Machine-learning estimates, not calculations

| Crystal | Theory | Remark | Result |
|---|---|---|---|
| cubic TbZn (111) on top of hexagonal AuSn (101̄0) | surrogate r2SCAN+rVV10 | - | interface separation energy 2.57 J m-2 |
| tetragonal MoSi₂ (001) on top of trigonal PtSe₂ (0001) | surrogate r2SCAN+rVV10 | - | interface separation energy 0.92 J m-2 |
| cubic RbCl (100) on top of monoclinic HfO₂ (111̄) | surrogate r2SCAN+rVV10 | - | interface separation energy 0.48 J m-2 |
| Fd-3m LaPt2(110) on F-43m ZnTe(110) | surrogate r2SCAN+rVV10 | this method failed a lab check: work of separation | interface separation energy 1.37 J m-2 |
| hexagonal Ti₅Si₃ (0001) on top of hexagonal Li₃As (0001) | surrogate r2SCAN+rVV10 | this method failed a lab check: work of separation | interface separation energy 1.86 J m-2 |
| Au(111) on LaOBr(001) (matlockite structure) | surrogate r2SCAN+rVV10 | this method failed a lab check: a work of adhesion's change between two substrates | work of interfacial separation per unit area 0.38 J m-2 |
| SnSe (100) [Pnma] on top of rhombohedral RbErS₂ (0001) | surrogate r2SCAN+rVV10 | - | interface separation energy 0.24 J m-2 |
| C2/m Sr2Ru3O10(100) on Fm-3m CoSi2(111) | surrogate r2SCAN+rVV10 | - | interface separation energy 2.24 J m-2 |
| Fm-3m Al(100) on Pnma PbBr2(001) | surrogate r2SCAN+rVV10 | this method failed a lab check: work of separation | interface separation energy 0.38 J m-2 |
| tetragonal V₅Si₃ (101) on top of cubic Al (110) | surrogate r2SCAN+rVV10 | - | interface separation energy 3.3 J m-2 |
| orthorhombic ScSi (010) on top of rhombohedral HgIn (101̄4) | surrogate r2SCAN+rVV10 | - | interface separation energy 1.57 J m-2 |
| Im-3m V(100) on P4/mcc NbTe4(100) | surrogate r2SCAN+rVV10 | - | interface separation energy 2.58 J m-2 |
| Fm-3m La(111) on Fm-3m Ir(111) | surrogate r2SCAN+rVV10 | - | interface separation energy 4.48 J m-2 |
| tetragonal Bi₂MgO₆ (110) on top of tetragonal HfGeO₄ (112) | surrogate r2SCAN+rVV10 | - | interface separation energy 1.52 J m-2 |
| tetragonal CuAu (101) on top of orthorhombic Te₂SO₇ (110) | surrogate r2SCAN+rVV10 | this method failed a lab check: work of separation | interface separation energy 0.68 J m-2 |
| monoclinic Mg₃P₂O₈ (011) on top of orthorhombic CdP₂ (100) | surrogate r2SCAN+rVV10 | - | interface separation energy 0.43 J m-2 |
| hexagonal Nb₄AlC₃ (0001) on top of hexagonal GaN (101̄0) | surrogate r2SCAN+rVV10 | this method failed a lab check: work of separation | interface separation energy 3.58 J m-2 |
| Pm-3m ScRh3(111) on P6/mmm YB2(11-20) | surrogate r2SCAN+rVV10 | - | interface separation energy 3.65 J m-2 |
| cubic HfRu (110) on top of hexagonal Pd₂Ge (101̄0) | surrogate r2SCAN+rVV10 | - | interface separation energy 3.71 J m-2 |
| cubic YSb (100) on top of tetragonal TiAl (110) | surrogate r2SCAN+rVV10 | - | interface separation energy 1.63 J m-2 |
| hexagonal Co (0001) on top of cubic NiMnSb (100) | surrogate r2SCAN+rVV10 | - | interface separation energy 3.58 J m-2 |
| P-62m NaO(10-10) on Pnma LaYO3(001) | surrogate r2SCAN+rVV10 | - | interface separation energy 1.88 J m-2 |
| cubic Ag₃PO₄ (110) on top of orthorhombic LaYO₃ (001) | surrogate r2SCAN+rVV10 | - | interface separation energy 1.37 J m-2 |
| Ag(111) on Ta-ended Ta2AlC(0001) (211 MAX structure) | surrogate r2SCAN+rVV10 | this method has passed no lab check, and failed one on pairs that react | work of interfacial separation per unit area 3.14 J m-2 |
| cubic Cr (110) on top of tetragonal MnPt (110) | surrogate r2SCAN+rVV10 | - | interface separation energy 4.22 J m-2 |
| P63/mmc Mg(0001) on Fm-3m K2Se(111) | surrogate r2SCAN+rVV10 | this method failed a lab check: work of separation | interface separation energy 0.29 J m-2 |
| AgMg(110) on W5Si3(101) (W5Si3 structure) | surrogate r2SCAN+rVV10 | this method has passed no lab check, and failed one on pairs that react | work of interfacial separation per unit area 2.51 J m-2 |
| cubic PrCd (100) on top of hexagonal CoSn (101̄0) | surrogate r2SCAN+rVV10 | - | interface separation energy 3.06 J m-2 |
| Pm-3m HoTl(111) on Pmmn CuTe(001) | surrogate r2SCAN+rVV10 | - | interface separation energy 1.43 J m-2 |
| trigonal Ta₂N (0001) on top of hexagonal Re (101̄1) | surrogate r2SCAN+rVV10 | - | interface separation energy 6.6 J m-2 |
| tetragonal BaTiO₃ (110) on top of tetragonal Cu₂ZnGeSe₄ (101) | surrogate r2SCAN+rVV10 | - | interface separation energy 0.65 J m-2 |
| I4/mmm Pa(101) on Fm-3m SrF2(111) | surrogate r2SCAN+rVV10 | this method failed a lab check: work of separation | interface separation energy 0.85 J m-2 |